According to ML-r2SCAN with HSE06 band edges, CuS₂/H-terminated diamond (001) (remark: this method failed a lab check) has an electron injection barrier of 4.9 eV. At the ML-r2SCAN level, the NiZn/a-Al₂O₃ interface (remark: a learned potential made the glass; this method failed a lab check) shows an effective work function of the metal on the dielectric of 3.8 eV.